Compound & Space group & System & Method & Remark & Result \\
\hline
PH4C4N3O4 & P63mc & - & ML-r²SCAN & - & static dielectric constant 4.0 \\
rhombohedral zinc nickel palladium fluoride ZnNi2Pd3F18 & #148 & (10-14) face, from the bulk band edges & ML-r²SCAN & - & ionization potential 9.7 eV \\
Hf10TeRh7 & Cmmm & - & ML-r²SCAN & - & predicted band gap 0.0 eV \\
interface of NaTaO3 with KTa0.5Nb0.5O3, pseudomorphic on SrZr0.5Ti0.5O3(001) & - & - & an ML model of a dielectric-dependent hybrid with spin–orbit coupling & this method failed a lab check & hole barrier from the first layer into the second -0.1 eV \\